an ML model of a dielectric-dependent hybrid+SOC gives the CaSnO3/SrHfO3 interface on a (001) SrZrO3 substrate (remark: this method failed a lab check) a valence-band edge of the first layer above that of the second layer of -0.1 eV. an ML model of a dielectric-dependent hybrid+SOC predicts that the β-Ga1.5In0.5O3/β-Ga2O3 interface on a (001) β-Ga2O3 substrate (remark: this method failed a lab check) has a valence-band edge of the first layer above that of the second layer of 0.1 eV. an ML model of a dielectric-dependent hybrid+SOC gives the AgTaO3/BaSnO3 interface on a (001) SrTiO3 substrate (remark: this method failed a lab check) a valence-band edge of the first layer above that of the second layer of 1.1 eV. an ML model of a dielectric-dependent hybrid+SOC gives β-Al0.5Ga1.5O3/β-Al0.25In0.25Ga1.5O3 on β-AlIn0.25Ga0.75O3(−201) (remark: this method failed a lab check) a valence-band edge of the first layer above that of the second layer of -0.2 eV. an ML model of a dielectric-dependent hybrid+SOC gives the β-Ga2O3/β-Ga0.75Al1.25O3 interface on a (001) β-Ga2O3 substrate (remark: this method failed a lab check) a valence-band edge of the first layer above that of the second layer of 0.2 eV. an ML model of a dielectric-dependent hybrid+SOC predicts that the β-Al1.5In0.25Ga0.25O3/β-In0.5Al0.5GaO3 interface on a (001) β-In0.25Ga1.75O3 substrate (remark: this method failed a lab check) has a valence-band edge of the first layer above that of the second layer of -0.4 eV. an ML model of a dielectric-dependent hybrid+SOC predicts that the KSb0.75Ta0.25O3/LaSc0.75Ga0.25O3 interface on a (001) Ca0.5Pb0.5Zr0.5Ge0.5O3 substrate (remark: this method failed a lab check) has a valence-band edge of the first layer above that of the second layer of -0.7 eV. an ML model of a dielectric-dependent hybrid+SOC predicts that the PbHfO3/KNbO3 interface on a (001) PbZrO3 substrate (remark: this method failed a lab check) has a valence-band edge of the first layer above that of the second layer of 0.5 eV. an ML model of a dielectric-dependent hybrid+SOC gives KNbO3/La0.5Y0.5InO3 on Sr0.5Pb0.5Hf0.75Ge0.25O3(001) (remark: this method failed a lab check) a valence-band edge of the first layer above that of the second layer of 0.1 eV. an ML model of a dielectric-dependent hybrid+SOC predicts that the SrHfO3/LaSc0.75Ga0.25O3 interface on a (001) AgNbO3 substrate (remark: this method failed a lab check) has a valence-band edge of the first layer above that of the second layer of -0.5 eV. an ML model of a dielectric-dependent hybrid+SOC gives the LaSc0.75Al0.25O3/BiGaO3 interface on a (001) Ba0.5Ca0.5HfO3 substrate (remark: this method failed a lab check) a valence-band edge of the first layer above that of the second layer of -0.9 eV. an ML model of a dielectric-dependent hybrid+SOC gives the LaScO3/AgNbO3 interface on a (001) SrTiO3 substrate (remark: this method failed a lab check) a valence-band edge of the first layer above that of the second layer of -0.8 eV. an ML model of a dielectric-dependent hybrid+SOC predicts that β-Al1.5Ga0.5O3/β-Al1.25Ga0.75O3 on β-In2S3(010) (remark: this method failed a lab check) has a valence-band edge of the first layer above that of the second layer of -0.1 eV. an ML model of a dielectric-dependent hybrid+SOC gives β-Al0.5In0.25Ga1.25O3/β-Al1.5In0.5O3 on β-In0.25Ga1.75O3(001) (remark: this method failed a lab check) a valence-band edge of the first layer above that of the second layer of 0.4 eV. an ML model of a dielectric-dependent hybrid+SOC gives the CaSnO3/YIn0.75Sc0.25O3 interface on a (001) NaNbO3 substrate (remark: this method failed a lab check) a valence-band edge of the first layer above that of the second layer of -1.0 eV. an ML model of a dielectric-dependent hybrid+SOC predicts that β-Al1.5Ga0.5O3/β-Al0.25In0.25Ga1.5O3 on β-Al1.5In0.5O3(001) (remark: this method failed a lab check) has a valence-band edge of the first layer above that of the second layer of -0.3 eV. an ML model of a dielectric-dependent hybrid+SOC gives the LaSc0.25Al0.75O3/Sr0.5Ba0.5TiO3 interface on a (001) KNbO3 substrate (remark: this method failed a lab check) a valence-band edge of the first layer above that of the second layer of -0.3 eV. an ML model of a dielectric-dependent hybrid+SOC gives the Pb0.5Ba0.5TiO3/PbTiO3 interface on a (001) LaScO3 substrate (remark: this method failed a lab check) a valence-band edge of the first layer above that of the second layer of -0.3 eV. an ML model of a dielectric-dependent hybrid+SOC gives the β-Al1.25In0.5Ga0.25O3/β-Al1.25In0.25Ga0.5O3 interface on a (010) β-Al0.75Ga1.25O3 substrate (remark: this method failed a lab check) a valence-band edge of the first layer above that of the second layer of 0.0 eV. an ML model of a dielectric-dependent hybrid+SOC predicts that the BaTi0.5Zr0.5O3/BaSnO3 interface on a (001) BaTiO3 substrate (remark: this method failed a lab check) has a valence-band edge of the first layer above that of the second layer of 0.5 eV. an ML model of a dielectric-dependent hybrid+SOC predicts that the BaTiO3/Sr0.5Ba0.5TiO3 interface on a (001) Ba0.5Ca0.5HfO3 substrate (remark: this method failed a lab check) has a valence-band edge of the first layer above that of the second layer of 0.0 eV. an ML model of a dielectric-dependent hybrid+SOC gives the Pb0.5Sr0.5TiO3/NaSbO3 interface on a (001) BiInO3 substrate (remark: this method failed a lab check) a valence-band edge of the first layer above that of the second layer of 1.4 eV. an ML model of a dielectric-dependent hybrid+SOC predicts that the β-AlGa0.5In0.5O3/β-Ga1.25Al0.75O3 interface on a (010) β-Al0.5Ga1.5O3 substrate (remark: this method failed a lab check) has a valence-band edge of the first layer above that of the second layer of 0.0 eV. an ML model of a dielectric-dependent hybrid+SOC predicts that the β-Al0.25In0.25Ga1.5O3/β-Al1.25In0.5Ga0.25O3 interface on a (010) β-In0.25Ga1.75O3 substrate (remark: this method failed a lab check) has a valence-band edge of the first layer above that of the second layer of 0.2 eV.